Estimated by a model fitted to DFT

C2/m TaSb2(10-1)/I4/mcm Mo5Ge3(100) / ML-r2SCAN+rVV10 / work of separation W_sep: 1.98 J/m²
I41/a BaMoO4(112) on P-3m1 AgScSe2(10-14) / ML-r2SCAN+rVV10 / work of separation W_sep: 0.53 J/m²
P6_3/mmc TiSe(10-10)/Fd-3m YRh2(100) / ML-r2SCAN+rVV10 / work of separation W_sep: 2.2 J/m²
Pnma PtSi(100) on Fdd2 Ba3P4(010) / ML-r2SCAN+rVV10 (remark: this method failed a lab check: work of separation) / work of separation W_sep: 1.52 J/m²
P-62m TaN(10-10)/Im-3m Mo(110) / ML-r2SCAN+rVV10 / work of separation W_sep: 4.7 J/m²
P4/mmm CoPt(001)/Fd-3m LaRh2(110) / ML-r2SCAN+rVV10 / work of separation W_sep: 3.95 J/m²
P-31c Ti3O(0001) on P63/mmc Co(0001) / ML-r2SCAN+rVV10 / work of separation W_sep: 5.28 J/m²
Fm-3m HoS(100)/Fm-3m NbC(100) / ML-r2SCAN+rVV10 / work of separation W_sep: 1.47 J/m²
R-3m KYS2(10-14)/P3_121 Te(10-10) / ML-r2SCAN+rVV10 / work of separation W_sep: 0.37 J/m²
P4_2/n Zr3Si(100)/P-6m2 ZrTe(10-10) / ML-r2SCAN+rVV10 / work of separation W_sep: 1.91 J/m²
P-62m TaN(11-20)/Pnma SnS(100) / ML-r2SCAN+rVV10 (remark: this method failed a lab check: work of separation) / work of separation W_sep: 0.56 J/m²
Fm-3m MgO(100) on R-3m NaInSe2(10-14) / ML-r2SCAN+rVV10 / work of separation W_sep: 0.41 J/m²
Fm-3m Co2MnSn(100)/P6_3/mmc Hf(10-11) / ML-r2SCAN+rVV10 / work of separation W_sep: 4.79 J/m²
Pm-3m ScPd3(110)/Pnma Sb2S3(100) / ML-r2SCAN+rVV10 (remark: this method failed a lab check: work of separation) / work of separation W_sep: 1.56 J/m²
P4/mmm FePd(001)/P6_3mc ZnO(11-20) / ML-r2SCAN+rVV10 (remark: this method failed a lab check: work of separation) / work of separation W_sep: 2.64 J/m²
Fd-3m ZrW2(110)/F-43m InSb(110) / ML-r2SCAN+rVV10 (remark: this method failed a lab check: work of separation) / work of separation W_sep: 2.76 J/m²
C2/m NbSb2(20-1) on Fm-3m Ir(100) / ML-r2SCAN+rVV10 / work of separation W_sep: 3.4 J/m²
Fd-3m YIr2(100)/Cmcm InI(010) / ML-r2SCAN+rVV10 (remark: this method failed a lab check: work of separation) / work of separation W_sep: 2.04 J/m²
Fm-3m Pt(100)/I-42d AgAlSe2(110) / ML-r2SCAN+rVV10 (remark: this method failed a lab check: work of separation) / work of separation W_sep: 2.29 J/m²
I4/mcm Ta2B(101)/F-43m BP(100) / ML-r2SCAN+rVV10 (remark: this method failed a lab check: work of separation) / work of separation W_sep: 4.62 J/m²
P4/mmm CoPt(001)/I-4 ZnGa2Se4(100) / ML-r2SCAN+rVV10 (remark: this method failed a lab check: work of separation) / work of separation W_sep: 1.89 J/m²
I4/mmm NbGa3(112) on P63mc GaN(11-20) / ML-r2SCAN+rVV10 (remark: this method failed a lab check: work of separation) / work of separation W_sep: 2.16 J/m²
C2/c BiVO4(010) on I23 Bi12GeO20(100) / ML-r2SCAN+rVV10 / work of separation W_sep: 0.79 J/m²
I4/mmm ZrAl3(001) on I41/amd WB(001) / ML-r2SCAN+rVV10 / work of separation W_sep: 3.58 J/m²
Pm-3m VTc(100)/Pm-3m TmIn3(100) / ML-r2SCAN+rVV10 / work of separation W_sep: 3.25 J/m²
Pm-3m CoGa(110)/P-3m1 PtTe2(0001) / ML-r2SCAN+rVV10 / work of separation W_sep: 1.11 J/m²
Im-3m Nb(100) on Fm-3m Ni(111) / ML-r2SCAN+rVV10 / work of separation W_sep: 4.25 J/m²
Cmcm V2B3(010)/Fm-3m TbN(100) / ML-r2SCAN+rVV10 (remark: this method failed a lab check: work of separation) / work of separation W_sep: 2.58 J/m²
F-43m GaSb(110)/R-3m NaScO2(10-14) / ML-r2SCAN+rVV10 / work of separation W_sep: 0.29 J/m²
P4/mmm TiAl(110)/P3_121 Te(10-10) / ML-r2SCAN+rVV10 (remark: this method failed a lab check: work of separation) / work of separation W_sep: 2.22 J/m²
P4/nmm BaHfN2(001)/R-3m NaInSe2(10-14) / ML-r2SCAN+rVV10 / work of separation W_sep: 0.76 J/m²
Pm-3m Ba3SnO(110)/I4/mmm TiAl3(112) / ML-r2SCAN+rVV10 / work of separation W_sep: 0.94 J/m²